# Neural-network predictions for possibly hypothetical materials (not calculations)

C₁₁H₁₆O₅ (P1̄) | ML-r2SCAN+rVV10 | modulus of elasticity in shear 6.2 GPa
Li₂PrNdS₄O₁₆ (Immm) | ML-DFT-r2SCAN | modulus of elasticity in shear 33.1 GPa
ThNb₂Si₂C (P4/mmm) | ML-r2SCAN+rVV10 | modulus of elasticity in shear 104 GPa
ZrCr3Cu6 (P63/mcm) | ML-DFT-r2SCAN | modulus of elasticity in shear 62 GPa